Neural-network predictions for materials that may not exist.

ML-DFT (r2SCAN) run on AgSiAsS (space group P-1, no. 2) finished: conduction-band effective mass = 0.3 m_0
ML-r2SCAN+rVV10 run on LiAl2(OH)6F (space group P6_3/mcm, no. 193) finished: conduction-band effective mass = 0.5 m_0
ML-DFT (r2SCAN) run on HfTh2N4 (space group Pbam, no. 55) finished: conduction-band effective mass = 0.5 m_0
ML-r2SCAN, over all directions run on Na8SiGe3O10 (space group Cc, no. 9) finished: conduction-band effective mass = 1.4 m_0
ML-r2SCAN, over all directions run on Mg2SnAs2Se (space group I-4m2, no. 119) finished: conduction-band effective mass = 0.13 m_0
ML-r2SCAN+rVV10 run on PbGe3Se4 (space group Pmc21) finished: conduction-band effective mass = 0.3 m_0
ML-DFT (r2SCAN) run on CaZnH4 (space group Cmcm, no. 63) finished: conduction-band effective mass = 0.6 m_0
ML-DFT (r2SCAN) run on Li2PbNpO6 (space group R3) finished: conduction-band effective mass = 1.2 m_0